Properties predicted by machine learning for materials that may not exist

| compound | symmetry | system | method | surface energy [J m-2] |
|---|---|---|---|---|
| La$_{5}$NpN$_{5}$ (lanthanum neptunium nitride) | C2/m | (10$\bar{1}$) surface plane | ML-r²SCAN+rVV10 | 0.90 |